Estimates from a network trained on simulations for materials that may not exist

1. Ti(0001) on MgAl2O4(001) (spinel structure): ML-r²SCAN+rVV10 (remark: this method failed a lab check) work of separation 1.5 J/m²
2. Hf in Cu at 400 K: ML-r²SCAN free energy of segregation to grain boundaries -0.9 eV